Machine-learning estimates, not calculations

Task: estimate the surrogate r2SCAN+rVV10 result for Fm-3m Rh2P(111) covered by P63/mmc Ti3AlC2(0001).
Answer: ideal work of separation (W_sep) 4.4 J m⁻²

Q: What does surrogate r2SCAN+rVV10 give for P63/mmc MoSe2(0001) covered by Pm-3m ScF3(100)?
A: The ideal work of separation (W_sep) is 0.23 J m⁻².

Q: What does surrogate r2SCAN+rVV10 give for Pm-3m TlBr(110) covered by P-43m Cu3NbS4(110)?
A: The ideal work of separation (W_sep) is 0.63 J m⁻².

Task: estimate the surrogate r2SCAN+rVV10 result for P42/nmc Nb4O5(201) on Fm-3m LaH2(111).
Answer: ideal work of separation (W_sep) 2 J m⁻²

Q: What does surrogate r2SCAN+rVV10 give for R-3m Sb2Te2Se(0001) covered by P6/mmm LaZn5(0001) (remark: this method failed a lab check: work of separation)?
A: The ideal work of separation (W_sep) is 1.11 J m⁻².

Q: What does surrogate r2SCAN+rVV10 give for Pbcm CaNb2O4(100) covered by Pm-3m SrMg(100) (remark: this method failed a lab check: work of separation)?
A: The ideal work of separation (W_sep) is 1.2 J m⁻².

Task: estimate the surrogate r2SCAN+rVV10 result for Fm-3m Mg2Sn(110) covered by Fm-3m LiBr(100).
Answer: ideal work of separation (W_sep) 0.34 J m⁻²

Q: What does surrogate r2SCAN+rVV10 give for F-43m AlSb(100) on I-42d CdSnAs2(100)?
A: The ideal work of separation (W_sep) is 1.46 J m⁻².